Machine-learning estimates, not calculations

tetragonal InGaSb₂ (100) [zincblende (110)] grown on tetragonal Bi₂O₂Se (101); ML-estimated r2SCAN+rVV10; work of separation: 0.27 J m⁻²
CsCl-type YAg (100) grown on tetragonal TmOI (001); ML-estimated r2SCAN+rVV10 (remark: this method failed a lab check: work of separation); work of separation: 1.01 J m⁻²
Fm-3m Au(110) on Fm-3m NaH(100); ML-estimated r2SCAN+rVV10 (remark: this method failed a lab check: work of separation); work of separation: 1.14 J m⁻²
F-43m CuCl(100) on P-3m1 CaMg2As2(0001); ML-estimated r2SCAN+rVV10; work of separation: 1.05 J m⁻²
hexagonal Sm (0001) grown on B2 TbZn (100); ML-estimated r2SCAN+rVV10; work of separation: 2.43 J m⁻²
hexagonal ScTe (101̄3) grown on AlB2-type ThNi₂ (0001); ML-estimated r2SCAN+rVV10; work of separation: 2.9 J m⁻²
face-centered cubic Ni (100) grown on rhombohedral ZnTiO₃ (0001); ML-estimated r2SCAN+rVV10 (remark: this method failed a lab check: work of separation); work of separation: 1.23 J m⁻²
C15 PrPt₂ (100) grown on cubic ZrOS (100); ML-estimated r2SCAN+rVV10 (remark: this method failed a lab check: work of separation); work of separation: 3.09 J m⁻²
F-43m YNiBi(110) on I-42d CuAlS2(110); ML-estimated r2SCAN+rVV10; work of separation: 1.05 J m⁻²
Sr (111)/ThO₂ (110); ML-estimated r2SCAN+rVV10 (remark: this method failed a lab check: a work of adhesion's change between two substrates); work of separation: 0.9 J m⁻²
cubic Laves phase NdPt₂ (110) grown on cubic LaPt₂ (110); ML-estimated r2SCAN+rVV10; work of separation: 3.54 J m⁻²
tetragonal Pd₄S (001) grown on bct In (110); ML-estimated r2SCAN+rVV10; work of separation: 3.25 J m⁻²
fcc Cu (111) grown on tetragonal PaAs₂ (001); ML-estimated r2SCAN+rVV10; work of separation: 2.05 J m⁻²
P63/mcm Hf5Si3(10-10) on Fd-3m PrMg2(111); ML-estimated r2SCAN+rVV10; work of separation: 2.48 J m⁻²
tetragonal Ni₂B (110) grown on hexagonal CdSe (101̄0); ML-estimated r2SCAN+rVV10 (remark: this method failed a lab check: work of separation); work of separation: 2.02 J m⁻²
hexagonal Be (0001) grown on CsCl-type TbMg (100); ML-estimated r2SCAN+rVV10; work of separation: 2.57 J m⁻²